Estimates, from a fitted model

# ML-estimated forbidden gap [eV]; ML-estimated linear thermal expansion coefficient [10⁻⁶/K]
MoAg3O4F, 3.0 16.1
iron vanadium oxide (Fe4.25V0.75O8), 1.9 9.2
Sr2H3F [#164], 3.4 18.7
gallium silver telluride (Ga4Ag2Te7), 1.2 8.9
Ag3FO, 1.6 15.1
cadmium zinc selenide (Cd0.92Zn0.08Se), 1.8 4.4
TbH3 (terbium trihydride), 2.5 13.2
Ba2SmHoSb6Se14, 1.0 14.9